Surrogate-model predictions

According to ML-HSE06, the vacancy–cobalt complex (V_Si–Co_i) in diamond cubic silicon has a binding energy (E_F at the CBM, positive if bound) of 2.01 eV.
According to estimated HSE06, the antimony–yttrium complex (Sb_Hf–Y_Zr) in ordered Hf0.5Zr0.5O2 [#7] (chemically ordered alloy) has a binding energy (neutral defects, positive if bound) of 3.89 eV.
At the ML-estimated HSE06 level, F on O's site next to N on O's site in rutile TiO2 [P42/mnm] shows a binding energy (E_F at midgap, positive if bound) of 0.05 eV.
At the estimated HSE06 level, Al on Sc's site next to S on O's site in cubic Sc2O3 [Ia-3] shows a binding energy (neutral defects, positive if bound) of 0.96 eV.
According to ML-estimated HSE06, substitutional silicon on the nitrogen site adjacent to a vanadium interstitial in h-boron nitride has a binding energy (neutral defects, positive if bound) of 3.88 eV.
At the estimated HSE06 level, the silicon–carbon complex (Si_C–C_i) in diamond (carbon) shows a binding energy (Si_C^× + C_i^× → (Si_C-C_i)^×, positive if bound) of 1.21 eV.
According to estimated HSE06, the tellurium–yttrium complex (Te_N–Y_Ga) in wurtzite gallium(III) nitride [#186] has a binding energy (neutral defects, positive if bound) of -0.02 eV.
At the ML-estimated HSE06 level, the hydrogen–sodium complex (H_i–Na_i) in Si2N2O (disilicon dinitride oxide) [#36] shows a binding energy (H_i′ + Na_i′ → (H_i-Na_i)′′, positive if bound) of -0.19 eV.
At the ML-estimated HSE06 level, C on O's site next to Y on La's site in hexagonal La2O3 [P-3m1] shows a binding energy (C_O^× + Y_La^× → (C_O-Y_La)^×, positive if bound) of 0.38 eV.
At the surrogate HSE06 level, the sodium–tin complex (Na_Mg–Sn_Mg) in periclase (magnesia) shows a binding energy (Na_Mg′ + Sn_Mg^•• → (Na_Mg-Sn_Mg)^•, positive if bound) of 0.89 eV.
According to ML-predicted HSE06, the fluorine–iron complex (F_O–Fe_i) in rutile stannic oxide [#136] has a binding energy (F_O^• + Fe_i^• → (F_O-Fe_i)^••, positive if bound) of -0.35 eV.
At the ML-HSE06 level, the beryllium–vacancy complex (Be_Hf–V_O) in m-hafnium dioxide shows a binding energy (neutral defects, positive if bound) of 7.14 eV.
At the ML-estimated HSE06 level, the carbon–zinc complex (C_In–Zn_In) in cubic indium sesquioxide shows a binding energy (E_F at the CBM, positive if bound) of 0.76 eV.
According to ML-estimated HSE06, the boron–tin complex (B_Mo–Sn_Mo) in 2H-molybdenum(IV) sulfide [#194] has a binding energy (B_Mo′ + Sn_Mo′′ → (B_Mo-Sn_Mo)′′′, positive if bound) of -0.15 eV.
At the estimated HSE06 level, the gallium–indium complex (Ga_C–In_Si) in 4H-silicon carbide [#186] shows a binding energy (Ga_C^• + In_Si^× → (Ga_C-In_Si)^•, positive if bound) of 1.35 eV.
According to surrogate HSE06, the arsenic–vacancy complex (As_Ge–V_Ge) in zinc-blende Si0.5Ge0.5 (chemically ordered alloy) has a binding energy (As_Ge^• + V_Ge^× → (As_Ge-V_Ge)^•, positive if bound) of 0.19 eV.
According to ML-predicted HSE06, the carbon–zinc complex (C_S–Zn_W) in 2H-tungsten disulphide [#194] has a binding energy (C_S^× + Zn_W^× → (C_S-Zn_W)^×, positive if bound) of 0.84 eV.
According to estimated HSE06, the indium–manganese complex (In_Ga–Mn_i) in monoclinic gallia has a binding energy (In_Ga^× + Mn_i^× → (In_Ga-Mn_i)^×, positive if bound) of 0.06 eV.
At the estimated HSE06 level, Mo on Ga's site next to a vacancy of Ga in zinc-blende GaAs [F-43m] shows a binding energy (E_F at the VBM, positive if bound) of 0.51 eV.
At the estimated HSE06 level, Cu on Ti's site next to a vacancy of O in tetragonal SrTiO3 [I4/mcm] shows a binding energy (Cu_Ti′′′ + V_O^•• → (Cu_Ti-V_O)′, positive if bound) of 0.78 eV.
At the surrogate HSE06 level, the chlorine–hydrogen complex (Cl_i–H_i) in CaF2 (calcium fluoride) [#225] shows a binding energy (E_F at midgap, positive if bound) of 1.86 eV.
At the ML-HSE06 level, the germanium–gallium complex (Ge_Zn–Ga_i) in InGaZnO4 (IGZO) [#10] (chemically ordered alloy) shows a binding energy (E_F at the VBM, positive if bound) of -1.99 eV.
According to surrogate HSE06, the zirconium–vacancy complex (Zr_Ge–V_Ge) in argutite (germanium oxide) has a binding energy (neutral defects, positive if bound) of 0.68 eV.
At the estimated HSE06 level, the gallium–chlorine complex (Ga_Y–Cl_i) in cubic yttrium(III) oxide [#206] shows a binding energy (Ga_Y′′ + Cl_i′ → (Ga_Y-Cl_i)′′′, positive if bound) of 0.1 eV.